Task: estimate the ML-DD-r2SCANH with spin-orbit coupling result for triclinic Rb2P3F9 in #2.
Answer: estimated VBM–CBM gap 7.45 eV

Q: What does ML-r2SCAN with HSE06's shift give for 75SiO2–12.5La2O3–12.5Al2O3 glass (mol%) (remark: a learned potential made the glass; this method failed a lab check)?
A: The estimated optical band gap E_g from the Tauc plot is 6.60 eV.